Al5Rh2 (space group R-3m) by ML-r²SCAN → E-modulus 161 GPa
C16H18Al3N2O18P4 (space group P-1, #2) by ML-r2SCAN+rVV10 → E-modulus 38.0 GPa